Crystal; Symmetry; System; Functional; Result
La₃Ti₈Al₅Co₂; Pbam; (041) face; ML-DFT (r2SCAN); adsorption energy of N by r2SCAN -3.01 eV
NaGa12; I4/mmm; (110) surface; ML-DFT (r2SCAN); adsorption energy of O by r2SCAN -0.45 eV
Mo₂Ga; I4/mcm; (001) face; an ML model of the study of adsorption in HSE06 (starting from r2SCAN+rVV10's structures); adsorption energy of H by HSE06 -0.96 eV
LaPdAu₂; Pmmn; (021) face; ML-RPBE; adsorption energy of H by RPBE -0.10 eV
Ag9Sn; C2/m; (31-1) surface; ML-DFT (r2SCAN); adsorption energy of N by r2SCAN 1.85 eV
Ti₂In₂Ga; Cmmm; (201) face; ML-BEEF-vdW, on RPBE's structures; adsorption energy of H by BEEF-vdW -0.57 eV
Ni3S8; R-3; (10-11) surface; ML-RPBE; adsorption energy of C by RPBE 3.56 eV
Zr₂WPt₉; P4/mmm; (001) face; an ML model of the study of adsorption in HSE06 (starting from r2SCAN's structures); adsorption energy of CH3 by HSE06 0.17 eV
elemental bismuth; R3̄m; (0001) face; ML-RPBE; adsorption energy of CO by RPBE 0.07 eV
Ga₄AsP₃; I4̄2m; (102) face; ML-DFT (r2SCAN); adsorption energy of NH3 by r2SCAN -1.15 eV
Ti₂TaSb; P4₂/mmc; (111) face; ML-RPBE; adsorption energy of OH by RPBE -2.08 eV
InAlSbAs; R3m; (0001) face; ML-DFT (r2SCAN); adsorption energy of S by r2SCAN -0.68 eV